Machine-learning estimates, not calculations

According to estimated HSE06, a nearest-neighbor pair of substitutional Cu on the Zr sublattice and Ba in place of one Zr atom in monoclinic ZrO2 (P21/c) has a binding energy of the pair in charge state -2 of 1.6 eV.